NiPt3O6 [Pbam] was studied in ML-r2SCAN+U, where its effective mass of holes equals 1.31 m_0.
C7H8N4S [P21] was studied in ML-r2SCAN+rVV10, where its effective mass of holes equals 6.7 m_0.
Within ML-r2SCAN+U+rVV10, Cs3ZnI5 [Pnma] is found to have an effective mass of holes of 3.14 m_0.
NdCuW2O8 [P-1] was studied in ML-DFT-r2SCAN, where its effective mass of holes equals 4.2 m_0.
RbCdPuS3 [Cmcm] was studied in ML-r2SCAN+rVV10, where its effective mass of holes equals 3.20 m_0.
SrLaCuSeS2 [Cmcm] was studied in ML-r2SCAN+rVV10, where its effective mass of holes equals 1.60 m_0.
In6MoO12 [R3] was studied in ML-DFT-r2SCAN, where its effective mass of holes equals 6.2 m_0.
Fr2WBr6 [Fm-3m] was studied in ML-r2SCAN+U+rVV10, where its effective mass of holes equals 4.6 m_0.
Within ML-DFT-r2SCAN, Na5Sr15Ta2Sb3O30 [P-1] is found to have an effective mass of holes of 8.9 m_0.
Within ML-DFT-r2SCAN, Ca7IrN6 [Ibam] is found to have an effective mass of holes of 3.8 m_0.
K3Rb2Ba9Bi5Pb4 [Pmc21] was studied in ML-r2SCAN+rVV10, where its effective mass of holes equals 1.08 m_0.
AuSi(SO4)2 [C2/m] was studied in ML-r2SCAN+U, where its effective mass of holes equals 11.1 m_0.
Within ML-DFT-r2SCAN, CsMgSnF6 [Imma] is found to have an effective mass of holes of 8.3 m_0.
Within ML-DFT-r2SCAN, Y2HgSe4 [Fd-3m] is found to have an effective mass of holes of 0.73 m_0.
ScAuSe2 [P-421m] was studied in ML-DFT-r2SCAN, where its effective mass of holes equals 0.50 m_0.
MgV2Br6 [C2/m] was studied in ML-r2SCAN+rVV10, where its effective mass of holes equals 11.3 m_0.